formula, theory, remark, work of interfacial separation [J m⁻²]
WN(10-10)/Ir2Si(001) interface, ML-r²SCAN+rVV10, this method failed a lab check, 2.31
"Bi4Ge3O12(110)/Ge(110) interface, lattice match 2", ML-r²SCAN+rVV10, this method failed a lab check, 1.22
Mo(111)/BaZnO2(10-10) interface, ML-r²SCAN+rVV10, this method failed a lab check, 2.58
TiGe2(010)/TiSi2(111) [Fddd] interface, ML-r²SCAN+rVV10, this method failed a lab check, 2.16
ThO2(111)/Ag2MoO4(111) interface, ML-r²SCAN+rVV10, this method failed a lab check, 1.07
RuAl(100)/hexagonal NbN(10-10) interface, ML-r²SCAN+rVV10, this method failed a lab check, 4.48
NiS(11-20)/MgAg(111) interface, ML-r²SCAN+rVV10, this method failed a lab check, 1.89
P2/c ScTaO4(110) on P-4m2 CdZnTe2(001) [zincblende (100)], ML-r²SCAN+rVV10, this method failed a lab check, 0.47
YbSi2(11-21)/CaO(100) interface, ML-r²SCAN+rVV10, this method failed a lab check, 0.89
Sr2GeSe4(010)/La4Ti3O12(0001) interface, ML-r²SCAN+rVV10, this method failed a lab check, 0.98
"Pd13Te3(100)/GaAs(100) interface, lattice match 2", ML-r²SCAN+rVV10, this method failed a lab check, 2.65
Fm-3m RbI(100) on Pnnm CrB4(100), ML-r²SCAN+rVV10, this method failed a lab check, 0.78
cubic SrZrO3(100)/La3TaO7(001) interface, ML-r²SCAN+rVV10, this method failed a lab check, 2.23
"Fm-3m Pd(100) on P2/c GdTaO4(010), fit 2", ML-r²SCAN+rVV10, this method failed a lab check, 1.01
Mg(10-11)/Cu2HgSiSe4(010) interface, ML-r²SCAN+rVV10, this method failed a lab check, 0.97
Fm-3m LaH2(111) on Pnma MoO3(100), ML-r²SCAN+rVV10, this method failed a lab check, 2.60
Pd2B(101)/W2C(010) interface, ML-r²SCAN+rVV10, this method failed a lab check, 4.04
Ba2NF(0001)/CsHgF3(110) interface, ML-r²SCAN+rVV10, this method failed a lab check, 1.57
"NiSi2(110)/Ca3SnO(110) interface, lattice match 2", ML-r²SCAN+rVV10, this method failed a lab check, 1.23
cubic C(110)/GaAs(110) interface, ML-r²SCAN+rVV10, this method failed a lab check, 2.75
"Mo5Si3(110)/YMg(110) interface, lattice match 2", ML-r²SCAN+rVV10, this method failed a lab check, 3.09
K2O(110)/ZrSiS(001) interface, ML-r²SCAN+rVV10, this method failed a lab check, 0.62
Fm-3m LiI(100) on C2/c Y2GeO5(10-1), ML-r²SCAN+rVV10, this method failed a lab check, 0.70
BiGaO3(010)/Ta2N(10-10) interface, ML-r²SCAN+rVV10, this method failed a lab check, 2.48
F-43m CdSe(110) on P63/mmc Lu(10-10), ML-r²SCAN+rVV10, this method failed a lab check, 2.28
P63/mmc AuSn(0001) on P63/mmc LiO(10-12), ML-r²SCAN+rVV10, this method failed a lab check, 1.62
R-3m Pt2Te3(0001) on Imma Zn2SnO4(010) [spinel (110)], ML-r²SCAN+rVV10, this method failed a lab check, 0.66
"ZrRu(110)/KZnF3(100) interface, lattice match 3", ML-r²SCAN+rVV10, this method failed a lab check, 1.79
P6/mmm YGa2(10-11) on R-3m KHoS2(10-14), ML-r²SCAN+rVV10, this method failed a lab check, 0.80
Na2Se(111)/hexagonal C(0001) interface, ML-r²SCAN+rVV10, this method failed a lab check, 0.27
ZrOS(100)/ZnWO4(010) interface, ML-r²SCAN+rVV10, this method failed a lab check, 1.59
Sr2GeSe4(010)/CuBS2(101) interface, ML-r²SCAN+rVV10, this method failed a lab check, 0.80